Estimates, from a fitted model

For each compound: ML-estimated highest Γ-point phonon frequency [wavenumbers]; ML-estimated Young modulus [GPa]; ML-estimated shear modulus [GPa]; ML-estimated volume per atom [Å³]; ML-estimated coefficient of thermal conductivity [W/(m K)]
Ca₂In₄NiO₉: 670, 164, 63, 12.30, 2.9
Mg₀.₀₇Zn₀.₉₃O: 580, 116, 43.7, 12.07, 16
RbSe0.9S0.1F5: 680, 17.0, 6.7, 17.19, 0.67
KHfZrMnC4: 870, 209, 86, 13.53, 11
SrMg₈BN₇: 1300, 137, 54, 12.83, 3.9
Cs₂Ge₃: 260, 24.7, 9.7, 35.6, 0.8
K₀.₀₁Rb₂.₉₉NbO₈: 850, 35.2, 13.8, 16.89, 1.0
tetragonal SSbAs (P4/nmm, no. 129): 300, 51, 21.9, 24.2, 1.5